Provenance: each value below was estimated by a machine-learned model emulating the named method, and none was calculated or measured. Some random noise has been added.

Estimated relaxed separation work (lower of the values for leaving the impurity on the film or on the substrate) for platinum(001) deposited over Cl at 2.6 atoms per nm² on matlockite-type bismuth oxychloride (001) (remark: not checked against measurements) (surrogate r²SCAN): about 0.1 J m⁻².
For the neutral-interstitial binding energy for the F_i defect added to a vacancy whose nearest neighbours include two In in diamond cubic silicon (Fd-3m, cubic), the surrogate HSE06 value is 2.3 eV.
Here the segregation energy for the S interstitial at the zirconium disilicide (C49)/germanium(111) interface (remark: an idealized interface) is given by surrogate r²SCAN as about -1.8 eV.
For a system consisting of Sn on a host lattice site at the interface of ruthenium dioxide on silicon(110) (remark: an idealized interface), the surrogate r²SCAN dopant segregation energy (positive if the dopant prefers the semiconductor interior to every interface site) is -0.43 eV.
[surrogate HSE06] The association energy (neutral defects, positive if bound) for a Ge–Hf defect pair (Ge_Cd–Hf_Cd) in zinc-blende cadmium telluride is about 0.8 eV.
Within surrogate HSE06, the binding energy of the complex for neutral defects (isolated defects minus complex) for the O–N complex (O_Si–N_Si) in zinc blende SiGe (F-43m, #216, an ordered alloy) comes to about 1.1 eV.
Note that the surrogate HSE06 binding energy (positive if they attract) (between neutral defects) for S substituting for F paired with O substituting for F (SF–OF) in CaF2 (#225) is 2.53 eV.
Surrogate HSE06 predicts the binding energy (energy released when two neutral defects form a neutral pair) for a defect pair in 1L molybdenum ditelluride with a single Co adatom next to Cr at a site normally held by Te to be 1.74 eV.
Surrogate r²SCAN+rVV10 | iridium(111) on scheelite-type calcium tungstate (001) with C at a dose of 7.3e14 cm^-2 between them (remark: this method failed a lab check: a work of adhesion's change between two substrates) | interfacial work of separation | 0.4 J m⁻²
As for the tin-fluorine pair (Sn_{Si}–F_{i}) in zinc-blende Si0.5Ge0.5 (compositionally ordered alloy), the binding energy (positive if they attract) (between neutral defects) with surrogate HSE06 comes out at 0.83 eV.
If surrogate r²SCAN is used for substitutional B at the LaPd3 (relaxed from COD 1523422)/SiGe(001) interface (remark: an idealized interface), the resulting best-site segregation energy is about -0.8 eV.
Modelling a single Zn interstitial placed at the Y3Si5-on-germanium(001) interface (remark: an idealized interface) with surrogate r²SCAN, one finds that the segregation energy (minimum dopant energy over interface sites minus its energy within the semiconductor) is -2.35 eV.
The surrogate HSE06 data give the Eb (neutral defects, positive if bound) for Pd on a lattice site complexed with Sb on a lattice site (Pd_Si–Sb_Si) in diamond cubic silicon (Fd-3m) as 1.66 eV.
Using surrogate r²SCAN, we find that the segregation energy (dopant energy at the best interface site minus that inside the semiconductor) for an extra vanadium atom between lattice sites at the erbium/silicon(001) interface (remark: an idealized interface) is -2.2 eV.
